the AlRuNb6 (110) surface [No. 132] was studied in ML-r2SCAN, where its surface energy γ equals 2.52 J/m2.
Within ML-r2SCAN, RhTiZr [No. 74] is found to have an estimated energy gap of 0.00 eV.